# Machine-learning estimates for materials that may not exist

Lu5Cr12Bi8Ir3Pd2 [R-3m] by ML-r2SCAN meta-GGA → electron-phonon resistivity at 300 K 122 μΩ·cm
ScPd2Tc [Fm-3m] by ML-PBEsol+SOC → electron-phonon resistivity at 300 K 39.9 μΩ·cm